Formula	Symmetry	Theory	Estimated band gap E_g [eV]
SrB2O4	#4	ML-hybrid DFT (HSE06)	7.69
Ba6Mg7H26	P21/m	ML-hybrid DFT (HSE06)	3.82
PdS2	#189	ML-hybrid DFT (HSE06)	0.62
CeY2ScN4	Cm	ML-hybrid DFT (HSE06)	0.06
YZnPSe	#58	ML-DD-r2SCANH with spin-orbit coupling	1.37
In6Ga7	R-3m	ML-hybrid DFT (HSE06)	0.00
Na2Sr2Ga2IrF15	#149	ML-hybrid DFT (HSE06)	4.76
Rb2Ti6BCl17	#87	ML-hybrid DFT (HSE06)	1.90
Ca3CuSbSe2	#194	ML-hybrid DFT (HSE06)	0.76
Ac(OH)Br2	#11	ML-hybrid DFT (HSE06)	5.42
AgCu2AlTe4	#121	ML-hybrid DFT (HSE06)	0.00
Cs8KYZr3As8	#5	ML-hybrid DFT (HSE06)	1.45